Surrogate-model predictions

compound & functional & remark & ideal work of separation [J/m²] \\
\hline
film of tetragonal lanthanum oxyfluoride (100) on tetragonal BaAu$_2$O$_4$(110) & surrogate r2SCAN+rVV10 & - & 0.8 \\
film of face-centered cubic silver(111) on rhombohedral LaCuO$_2$(01-12) & surrogate r2SCAN+rVV10 & this method failed a lab check: work of separation & 0.9 \\
film of monoclinic Ir$_4$Si$_5$(001) on orthorhombic indium monosulfide (101) & surrogate r2SCAN+rVV10 & this method failed a lab check: work of separation & 1.8 \\
TiAl-ended Ti$_3$AlN(001) (antiperovskite structure)/aluminum(001) interface & surrogate r2SCAN+rVV10 & this method has passed no lab check, and failed one on pairs that react & 2.5 \\
film of trigonal tantalum hemicarbide (10-10) on tetragonal rubidium tetrafluoroaluminate (100) & surrogate r2SCAN+rVV10 & this method failed a lab check: work of separation & 1.1 \\
film of cubic Laves phase YRh$_2$(111) on rhombohedral Ti$_5$Al$_2$C$_3$(0001) & surrogate r2SCAN+rVV10 & - & 3.8 \\
Na(110) on BaF2(111) (fluorite structure) & surrogate r2SCAN+rVV10 & this method failed a lab check: a work of adhesion's change between two substrates & 0.3 \\
film of hexagonal hafnium(0001) on tetragonal barium tungstate (001) & surrogate r2SCAN+rVV10 & this method failed a lab check: work of separation & 2.2 \\
film of rhombohedral Bi$_4$Se$_3$(0001) on α-Al(111) & surrogate r2SCAN+rVV10 & - & 0.7 \\
film of tetragonal trinickel phosphide (110) on cubic zirconium nitride (100) & surrogate r2SCAN+rVV10 & - & 2.5 \\
film of monoclinic hafnium oxide (10-1) on tetragonal Ba$_2$ZnN$_2$(001) & surrogate r2SCAN+rVV10 & - & 1.5 \\
film of α-Ta(110) on hexagonal titanium monoselenide (10-10) & surrogate r2SCAN+rVV10 & - & 2.8 \\
film of Cu3Au-type HfIr$_3$(100) on orthorhombic PtGeSe(010) & surrogate r2SCAN+rVV10 & this method failed a lab check: work of separation & 2.7 \\
film of D88 pentatitanium trisilicide (10-10) on pyrochlore gadolinium titanate (110) & surrogate r2SCAN+rVV10 & this method failed a lab check: work of separation & 2.3 \\
BaO-ended barium stannate (001) (cubic perovskite structure)/potassium(110) interface & surrogate r2SCAN+rVV10 & this method failed a lab check: a work of adhesion's change between two substrates & 0.5 \\
film of orthorhombic distrontium germanide (100) on trirutile zinc antimonate (101) & surrogate r2SCAN+rVV10 & - & 2.7 \\
potassium chloride (110) (rock salt structure)/cobalt aluminide (110) interface & surrogate r2SCAN+rVV10 & this method failed a lab check: a work of adhesion's change between two substrates & 0.4 \\
I4/mmm Pt2Si(100) on Fm-3m DyH2(111) & surrogate r2SCAN+rVV10 & - & 2.6 \\
film of rutile-type ruthenium dioxide (110) on cubic germanium telluride (110) & surrogate r2SCAN+rVV10 & this method failed a lab check: work of separation & 1.2 \\